## Ca3Pt3CuAs4 in Pmmm
ML-DFT-r2SCAN results
resistivity ρ at 300 K: 49 μΩ cm